# ML estimates for real and hypothetical materials

When amorphous Ge26S32Te23Se19 is calculated with ML-r2SCAN+rVV10 (remark: a learned potential made the glass), the mass density is 3.93 g cm⁻³.
We ran ML-r²SCAN on monoclinic BaCu₂O₁₃Ti₄Zn₂ (space group C2/c, #15) and found that its hole eff. mass is 8.7 mₑ.
We ran ML-r2SCAN+rVV10 on a film of bismuth(0001) on Sr-terminated orthorhombic perovskite-structured strontium hafnate (101) (remark: this method failed a lab check) and found that its interface separation energy is 0.38 J/m2.
We ran ML-r²SCAN on the a-SiO₂/a-HfO₂ interface with Ac–Ti oxide interlayer (cation ratio 50:50) (remark: a learned potential made the glass; this method failed a lab check; the HfO2 is largely crystalline) and found that its Vth change is -0.376 V.
We ran ML-r2SCAN+rVV10 with HSE06 band edges on rhombohedral potassium bromate (112̄0) with a cubic triiron aluminide (100) overlayer (remark: this method failed a lab check) and found that its electron barrier height is 2.04 eV.
When rhombohedral In₂₆Pd₂₇Ti₂₅ (space group R3, #146) is calculated with ML-r²SCAN, the modulus of rigidity is 43.8 GPa.
We ran ML-r²SCAN on trigonal BaIn₄Mg₁₂Ni (space group P3̄m1, #164) and found that its predicted energy band gap is 0.00 eV.
When Rh3Te2 on Si(111), with segregated S is calculated with ML-r²SCAN, the interfacial energy is -0.91 J/m2.
When non-crystalline Si₂₅.₅Al₈.₉La₆.₁O₃₁.₅N₂₈ is calculated with ML-r2SCAN+rVV10 (remark: a learned potential made the glass), the Young's modulus is 140 GPa.
We ran ML-HSE on orthorhombic BaCaO₃Zn (space group Cmcm, #63) and found that its clamped-ion dielectric permittivity ε(∞) is 3.58.
We ran ML-GGA-PBEsol on the (101̄2) hexagonal BHf₅Pd₃ surface (space group P6₃/mcm, #193) and found that its surface energy is 2.03 J/m2.
We ran ML-r2SCAN+U on the (011̄2) rhombohedral NiO₃Ti surface (space group R3̄, #148) (from the bulk band edges) and found that its E_vac − E_VBM is 6.51 eV.
We ran ML-r²SCAN on monoclinic Au₂PdSn₆ (space group C2/m, #12) and found that its predicted energy band gap is 0.00 eV.
When Co incorporated on the Te sublattice in cubic RuTe₂ (space group Pa3̄, #205) (at the chemical potential limit most favorable to the defect) is calculated with ML-r2SCAN with HSE06 band edges (remark: further charges may be stable), the ΔHf (EF = E_VBM + Eg/2) is 2.62 eV.
We ran ML-r²SCAN on the (001) surface of AgCuTlF6 (space group C2/c) (from the bulk band edges) and found that its E_vac − E_VBM is 6.29 eV.
We ran ML-r2SCAN+rVV10 on a two-layer CoC₂N₂S₂ slab (remark: this method failed a lab check) and found that its separation energy per unit area is 0.219 J/m2.
When the β-(AlₓGa₁₋ₓ)₂O₃ (x = 0.625)–β-AlₓIn₁₋ₓGaO₃ (x = 0.5) heterointerface grown on β-Ga₂O₃(010) is calculated with an ML model of a dielectric-dependent hybrid + spin-orbit coupling (remark: this method failed a lab check), the conduction band lineup (β-Al₀.₅In₀.₅GaO₃ measured from β-Al₁.₂₅Ga₀.₇₅O₃) is -1.40 eV.
When a film of CuZn(110) on olivine-structured magnesium orthosilicate (100) is calculated with ML-r2SCAN+rVV10 with HSE06 band edges, the electron barrier height is 3.43 eV.
When HgMo2Se4 (space group P-3m1) is calculated with ML-G0W0 with spin-orbit coupling, the predicted energy band gap is 1.04 eV.
When rhombohedral germanium telluride (112̄0) with a tetragonal lanthanum oxyfluoride (001) overlayer, fit 2 is calculated with ML-r2SCAN+rVV10 with HSE06 band edges, the valence band lineup (LaOF measured from GeTe) is -2.98 eV.
When trigonal NiO₆PbPu (space group P3̄1c, #163) is calculated with ML-r2SCAN+U, with HSE06's ε∞, the low-frequency dielectric constant is 17.7.
We ran ML-r2SCAN+U+rVV10 on the (101̄1) rhombohedral BiF₆Fe surface (space group R3̄, #148) (from the bulk band edges) and found that its E_vac − E_VBM is 8.48 eV.
We ran ML-r²SCAN on amorphous Nb69Zr27Si4 oxide (remark: a learned potential made the glass) and found that its total dielectric constant (electronic + ionic) is 21.8.
We ran ML-r²SCAN on triclinic Al₈In₃P₁₂Tm (space group P1, #1) (T = 300 K) and found that its lattice thermal conductivity κ_pure of isotopically pure material is 16.1 W/(m K).